These calculated values have been blurred a little, so none is exact

When the V_C-V_C pair in 4H-SiC (space group P63mc) is calculated with approximate HSE06, the defect-pair binding energy for v_C(0) + v_C(+1) → v_C–v_C(+1) is 1.41 eV.

When N in place of one O atom beside an Al_Hf substitution in polar orthorhombic HfO2 (space group Pca21) is calculated with approximate HSE06, the binding energy (Fermi level at the conduction band's bottom) is -0.38 eV.